These calculated values have been blurred a little, so none is exact

The C_O-Li_i complex in monoclinic HfO2 was studied in approximate HSE06, where its transition level above valence band (0/-1) equals 2.57 eV. N on O's site next to Si on Hf's site in Hf0.5Zr0.5O2 in hafnia's polar orthorhombic form, with Hf and Zr in alternate (001) planes was studied in approximate HSE06 (remark: N_O–Si_Hf(+5) has rearranged away from the named sites; N_O–Si_Hf(+5) may not be converged; N_O–Si_Hf(+4) has rearranged away from the named sites), where its transition level above valence band (+5/+4) equals 0.89 eV. Within approximate HSE06, C at a site normally held by Al next to one La atom in place of a host Al atom in alpha-Al2O3 (R-3c) is found to have a transition level above valence band (-1/-2) of 6.04 eV.